a-Zr-La-Sr-O (cation ratio Zr:La:Sr = 51:29:20) | ML-r2SCAN+rVV10 (remark: a learned potential made the glass) | mass density ρm: 5.45 g cm⁻³
AlSb₀.₈₁₂₅P₀.₁₈₇₅–Al₀.₁₂₅In₀.₈₇₅As heterointerface grown on InAs(110) | ML-HSE06 + spin-orbit coupling (remark: this method failed a lab check) | valence band offset (AlP₀.₁₈₇₅Sb₀.₈₁₂₅ relative to In₀.₈₇₅Al₀.₁₂₅As): 0.18 eV
MoHf electrode on Al₂O₃ | ML-r2SCAN meta-GGA (remark: a learned potential made the glass) | unrelaxed W_sep: 3.37 J/m²
Ba₃Ti₂AmO₉ (space group P3̄m1, no. 164) | ML-HSE06 hybrid DFT | estimated bandgap energy: 2.33 eV
CoPt on amorphous ZrO2 with 4.5 O/nm² between them | ML-r2SCAN meta-GGA (remark: a learned potential made the glass) | unrelaxed W_sep: 2.51 J/m²
MgPtTe (space group F4̄3m, no. 216) | ML-r2SCAN+rVV10 | bulk modulus K: 101 GPa
Sn₈Sb₄PdAu (space group P31m, no. 157) | ML-r2SCAN+rVV10 | ΔEf: -0.04 eV/atom
Y₃Pd₂Al₉ (space group Immm, no. 71), (105) surface plane | ML-r2SCAN meta-GGA | surface energy γ: 1.40 J/m²
CsHgS₄ (space group P2₁2₁2₁, no. 19), (011) surface plane, from the bulk band edges | ML-HSE06 hybrid DFT | E_vac − E_VBM: 5.22 eV
amorphous iron-silicon (21 at.% Fe and 79 at.% Si) | ML-r2SCAN meta-GGA (remark: a learned potential made the glass) | formation energy per atom (E_form): 0.14 eV/atom
Nb₃VO₃ (space group Cmcm, no. 63) | ML-r2SCAN meta-GGA | estimated bandgap energy: 0.00 eV
Pnma SrCaSi(001) on Pnma CaZrO3(010) | ML-r2SCAN+rVV10 (remark: this method failed a lab check) | work of separation: 1.42 J/m²